A fitted model's guesses for possibly hypothetical materials

## amorphous Ga0.7Ta0.3O1.8 on Si
ML-r²SCAN with hybrid band edges results
remark: a learned potential made the glass; this method failed a lab check
conduction band offset (Ga<sub>0.7</sub>Ta<sub>0.3</sub>O<sub>1.8</sub> relative to Si): 0.38 eV